Estimated by a model fitted to DFT

Calculations on cubic YMg(100)/β-DyH₂(111) with ML-predicted r2SCAN+rVV10 yield a work of interfacial separation of 1.49 J/m². With ML-predicted r2SCAN+rVV10, we obtain for hexagonal MoC(101̄1)/C11b TaNi₂(001) a work of interfacial separation of 4.32 J/m². With ML-predicted r2SCAN+rVV10, we obtain for P63/mmc Os(0001) on P3221 SiO2(10-11) (remark: this method failed a lab check: work of separation) a work of interfacial separation of 2.55 J/m². Calculations on cubic ZrRh₃(110)/tetragonal Nb₄O₅(100) with ML-predicted r2SCAN+rVV10 yield a work of interfacial separation of 4.26 J/m².